These calculated values have been blurred a little, so none is exact

C on O's site next to Nb on Hf's site in monoclinic HfO2 (P21/c) was studied in approximate HSE06, where its +3/+2 ionization level above the VBM equals 2.94 eV. The nearest-neighbour pair of Hf at a site normally held by Al and a vacant Al site in α-Al2O3 was studied in approximate HSE06, where its -1/-2 level relative to the VBM equals 1.51 eV. Si on Zr's site next to Si on Zr's site in monoclinic ZrO2 (P21/c) was studied in approximate HSE06 (remark: some electrons of Si_Zr–Si_Zr(-2) may be the host's own), where its transition level above valence band (0/-2) equals 4.46 eV. Within approximate HSE06, indium replacing a cadmium atom paired with a vacancy on the cadmium site in zinc-blende CdTe is found to have a transition level for +1/-1 relative to the VBM of 0.3 eV. Within approximate HSE06, the C-on-B substitution with the Be-on-B substitution as its nearest neighbour in h-BN (P63/mmc) is found to have a location of ε(0/-1) above the valence band edge of 4.87 eV. Within approximate HSE06, a nearest-neighbor pair of an O atom at an interstitial site and W replacing a Hf atom in Hf0.5Zr0.5O2 in hafnia's polar orthorhombic form, with Hf and Zr in alternate (001) planes (remark: W_Hf–O_i(-5) may not be converged; some electrons of W_Hf–O_i(-5) may be the host's own) is found to have a E(-2/-5) − E_VBM of 5.43 eV. Within approximate HSE06, the Hf_Si-Si_N complex in beta-Si3N4 (remark: Hf_Si–Si_N(+4) may not be converged; Hf_Si–Si_N(+3) may not be converged) is found to have a thermodynamic +4/+3 level above the valence band of 0.54 eV. Within approximate HSE06, an empty O lattice site adjacent to the Al-on-Si substitution in HfSiO4 (I41/amd) is found to have a 0/-1 level, VBM-referenced of 3.97 eV. Within approximate HSE06, germanium in place of one yttrium atom paired with zirconium in place of one yttrium atom in cubic Y2O3 is found to have a location of ε(+2/0) above the valence band edge of 2.54 eV. Within approximate HSE06, interstitial H next to a vacancy left by a missing Al atom in w-AlN is found to have a transition level for -1/-2 relative to the VBM of 2.04 eV. Within approximate HSE06, a Ga vacancy next to interstitial H in zinc-blende GaAs (remark: v_Ga–H_i can rearrange into a lower defect) is found to have a thermodynamic 0/-1 level above the valence band of -0.3 eV. Within approximate HSE06, Al on Si's site next to Y on Zr's site in zircon (ZrSiO4) is found to have a transition level above valence band (-1/-2) of 1.53 eV. Within approximate HSE06, a nearest-neighbor pair of the Ga vacancy and Zn in place of one Ga atom in InGaZnO4 (P2/m) (an ordered alloy) (remark: Zn_Ga–v_Ga(-4) may not be converged) is found to have a transition level above valence band (-3/-4) of 2.81 eV. A nearest-neighbor pair of a V_P vacancy and substitutional Cd on the Ga sublattice in zinc-blende GaP was studied in approximate HSE06, where its location of ε(-1/-2) above the valence band edge equals 1.25 eV. Within approximate HSE06, a Zn vacancy beside Ag replacing a Zn atom in B4 ZnO is found to have a (+1/0) level measured from the valence band maximum of 0.51 eV. The Si_In-V_P pair in zinc-blende InP was studied in approximate HSE06, where its +1/0 charge-state transition energy above the VBM equals 0.73 eV. A Cl atom occupying a S site in zinc-blende ZnS was studied in approximate HSE06 (remark: the host may rearrange around Cl_S(-1); at or just beyond a band edge in HSE06), where its transition level above valence band (+1/-1) equals 3.37 eV. N on O's site next to Si on Sc's site in bixbyite Sc2O3 was studied in approximate HSE06, where its +3/+2 charge-state transition energy above the VBM equals 2.05 eV. A nearest-neighbor pair of Si replacing a C atom and S replacing a C atom in 4H-SiC was studied in approximate HSE06, where its transition level above valence band (+2/+1) equals 2.74 eV. Substitutional P on the Te site next to substitutional P on the Te site in ZnTe (F-43m) was studied in approximate HSE06, where its thermodynamic charge transition level (0/-2) from the valence band equals 0.35 eV. Within approximate HSE06, the oxygen vacancy paired with the oxygen vacancy in rhombohedral LaAlO3 is found to have a transition level above valence band (+2/+1) of 4 eV. B on Ge's site next to a vacancy of Si in SiGe, ordered as zinc blende (the real alloy is random) was studied in approximate HSE06, where its (0/-1) level measured from the valence band maximum equals 0.95 eV. Within approximate HSE06, Li occupying one Ga site directly beside the Cl-on-O substitution in β-Ga2O3 is found to have a ε(+1/0) above the valence band maximum of 1.17 eV. Within approximate HSE06, Zn in place of one Si atom paired with a Fe interstitial in silicon is found to have a position of the 0/-1 level above the VBM of 0.49 eV.